Surrogate-model predictions

Compound, Space group, Case, Theory, Remark, Result
rhombohedral LaAlO3, R-3c, Lu on Al's site next to Mn on La's site, ML-estimated HSE06, shallow levels aren't counted, (0/−) defect level below the bottom of the conduction band 3.19 eV
baddeleyite-type HfO2, -, Be–Sc defect pair (Be_i–Sc_Hf), surrogate HSE06, -, pair binding energy (positive means attraction) for Fermi energy at mid-gap 0.88 eV
zinc-blende CdTe, F-43m, "migration of the N interstitial, net charge 0", surrogate HSE06, -, migration barrier 0.9 eV
cuprite (Cu2O), -, Fe–vacancy defect pair (Fe_i–V_Cu), estimated HSE06, -, pair binding energy (positive means attraction) for V_Cu^{-} + Fe_i^{+} → (V_Cu-Fe_i)^{0} 1.89 eV